TaPt3 on AlN(10-10)
functional: ML-r²SCAN with HSE06 band edges
remark: this method failed a lab check
electron barrier: 2.88 eV

PdCu/diamond(001) metal-semiconductor junction
functional: ML-r²SCAN with HSE06 band edges
remark: this method failed a lab check
electron barrier: 4.31 eV

BeAu/AlGaN2(0001) metal-semiconductor junction
functional: ML-r²SCAN with HSE06 band edges
remark: this method failed a lab check
electron barrier: 1.26 eV

YAg/Si(001) metal-semiconductor junction
functional: ML-r²SCAN with HSE06 band edges
remark: this method failed a lab check
electron barrier: 0.07 eV

PtBi2/Si(110) metal-semiconductor junction, with segregated Er
functional: ML-r²SCAN with HSE06 band edges
remark: this method failed a lab check; 4f levels left out
electron barrier: 0.54 eV

VIr/β-Ga2O3(100) metal-semiconductor junction
functional: ML-r²SCAN with HSE06 band edges
remark: this method failed a lab check
electron barrier: 0.41 eV

HfSi2/AlGaN2(10-10) metal-semiconductor junction
functional: ML-r²SCAN with HSE06 band edges
remark: this method failed a lab check
electron barrier: 1.39 eV

HfNi2Ga/H-terminated diamond(001) metal-semiconductor junction
functional: ML-r²SCAN with HSE06 band edges
remark: this method failed a lab check
electron barrier: 4.91 eV

Nb2Se3/AlN(000-1) metal-semiconductor junction
functional: ML-r²SCAN with HSE06 band edges
remark: this method failed a lab check
electron barrier: 3.24 eV

Er5Ga3/N-terminated diamond(001) metal-semiconductor junction
functional: ML-r²SCAN with HSE06 band edges
remark: this method failed a lab check; 4f levels left out
electron barrier: 3.51 eV

TaPt3 on Si(001), with segregated Li
functional: ML-r²SCAN with HSE06 band edges
remark: this method failed a lab check
electron barrier: 0.57 eV

BaGe/ZnO(0001) metal-semiconductor junction
functional: ML-r²SCAN with HSE06 band edges
remark: this method failed a lab check
electron barrier: -0.79 eV